Within ML-r²SCAN+rVV10, a-Si-Ca-O-N (cation ratio Si:Ca = 60:40, N/(N+O) = 0.1) (remark: a learned potential made the glass) is found to have a formation energy E_f of -2.96 eV/atom.

Within ML-HSE06+SOC, the GaAs0.8125P0.1875/Al0.625Ga0.375As interface, strained to GaAs (110) (remark: this method failed a lab check) is found to have a CBM of Al0.625Ga0.375As relative to GaAs0.8125P0.1875 of 0.23 eV.

A (001)-oriented surface of AsSeI (Pnma, No. 62) was studied in ML-r²SCAN+rVV10, where its surface energy equals 0.19 J m⁻².

La2TlSiSbO9 (P-31c) was studied in ML-DFT (r2SCAN), where its predicted E_g equals 2.65 eV.

Within ML-r²SCAN+rVV10 with HSE06 band edges, a substitutional S impurity at the N site (S_N) in C4H6AgN3 (I-42d, No. 122) (remark: further charges may be stable) is found to have a (0/+) defect level above the top of the valence band of 1.98 eV.

Within ML-r²SCAN+rVV10 with HSE06 band edges, Pm-3m Ca3PN(110) on P2/c InTaO4(010) is found to have a VBM of Ca3PN relative to InTaO4 of 4.15 eV.

Fm-3m HfB12(110) on P4/nmm BiOF(001) was studied in ML-r²SCAN+rVV10 (remark: this method failed a lab check), where its work of separation per unit area equals 1.15 J m⁻².

a-As–Se (45 at.% As and 55 at.% Se) was studied in ML-r²SCAN+D3 (remark: a learned potential made the glass), where its energy of formation equals -0.01 eV/atom.